Estimated by a model fitted to DFT

We ran estimated HSE06 on one Si atom in place of a host O atom as a nearest neighbour of a single La atom replacing Zr in monoclinic ZrO2 and found that its equilibrium binding energy at the conduction band's bottom is -0.38 eV.

We ran surrogate HSE06 on a complex of As substituting for C and S in place of one C atom in 3C-SiC (F-43m) and found that its fixed-charge binding energy for As_C(+1) + S_C(+2) → As_C–S_C(+3) is -0.94 eV.

When H at an interstitial site and Y at a site normally held by Ga on neighbouring sites in wurtzite GaN is calculated with ML-HSE06 (remark: shallow levels aren't counted), the ε(+1/-1) − E_V is 2.83 eV.

When Al at a site normally held by Hf paired with the Co interstitial at nearest-neighbour distance in polar orthorhombic HfO2 is calculated with surrogate HSE06 (remark: shallow levels aren't counted), the 0/-1 ionization level above the VBM is 4.58 eV.

When the Mg-on-Ga substitution directly beside a single Mn atom replacing Ga in β-Ga2O3 is calculated with ML-predicted HSE06, the binding energy (positive if they attract) (Mg_Ga(-1) + Mn_Ga(+1) → Mg_Ga–Mn_Ga(0)) is 0.52 eV.

When H at an interstitial site next to Cu at an interstitial site in quartz (SiO2) (P3221) is calculated with surrogate HSE06 (remark: shallow levels aren't counted), the 0/-2 thermodynamic level below the CBM is 0.59 eV.

When F on Si's site next to interstitial N in silicon is calculated with ML-predicted HSE06, the binding energy (positive if they attract) (Fermi level at the valence band's top) is 2.11 eV.

We ran ML-predicted HSE06 on a nearest-neighbor pair of an extra, interstitial Li atom and Sb in place of one Zr atom in Hf0.5Zr0.5O2 in hafnia's polar orthorhombic form, with Hf and Zr in alternate (001) planes and found that its binding energy (positive if they attract) (Sb_Zr(-1) + Li_i(+1) → Sb_Zr–Li_i(0)) is 0.41 eV.